Estimates, from a fitted model

Columns: ML-estimated C44 [gigapascals]; ML-estimated Young modulus [gigapascals]; ML-estimated bulk modulus [GPa]; ML-estimated enthalpy of formation [eV/atom]
LaO2: 61, 162, 150, -3.27
Rb8Pt3I2Cl18: 7.8, 18.4, 14, -1.44
iridium mononitride: 127, 327, 330, 0.20
Sc3Al9SiC10: 126, 290, 170, -0.51
Ni0.9977O0.0023: 126, 218, 190, -0.01
Na6GaPC6O16: 17.0, 46.2, 41, -1.87
Si0.52Se0.48: 10.6, 41.4, 26, -0.44
Si2Rh: 68, 135, 180, -0.50